Estimated by a model fitted to DFT

Within ML-predicted HSE06, Se_i migration in monoclinic Al2O3 in C2/m (θ-phase, doubly positive) is found to have a migration barrier of 0.7 eV.